Approximate values from a learned model for possibly hypothetical materials.

Task: estimate the ML-r2SCAN result for O4 Sn1 Sr2 (space group Pccn).
Answer: hole mass 4.4 m_e

Q: What does ML-r²SCAN+rVV10 give for PoCl (space group Ima2)?
A: The hole mass is 0.77 m_e.

Task: estimate the ML-r2SCAN result for Cs2 O12 P2 Pa2 Pb1 (space group P-31m).
Answer: hole mass 3.9 m_e

Task: estimate the ML-r²SCAN+rVV10 result for Cl6 K1 Rb5 (space group C2/m).
Answer: hole mass 5.1 m_e